At the ML-r²SCAN+rVV10 level, a single As ↔ Al site swap in Al<sub>4</sub>As<sub>3</sub>P [P-43m] (charge: 0) shows an energy cost of swapping two nearby atoms of 3.33 eV. At the ML-r²SCAN+rVV10 level, a single Si ↔ Te site swap in Sc<sub>4</sub>SiTe<sub>4</sub> [C2/m] (charge: 0) shows an energy cost of swapping two nearby atoms of 1.62 eV. At the ML-r²SCAN+rVV10 level, a single Se ↔ Ga site swap in Ga<sub>2</sub>TeSe [R3m] (charge: 0) shows an energy cost of swapping two nearby atoms of 3.81 eV. According to ML-DFT (r2SCAN), a single Si ↔ Ta site swap in Ta<sub>10</sub>Ge<sub>6</sub>Si [P-31m] (charge: 0) has an energy cost of swapping two nearby atoms of 3.15 eV.